Estimated by a model fitted to DFT

Q: What does ML-predicted r2SCAN+rVV10 give for the fcc Cu(111)/tetragonal MnO2(100) interface (remark: this method failed a lab check: work of separation)?
A: The work of separation is 1.48 J/m².

Task: estimate the ML-predicted r2SCAN+rVV10 result for the Ni(111)/WB(110) interface (remark: this method has passed no lab check, and failed one on pairs that react).
Answer: work of separation 4.32 J/m²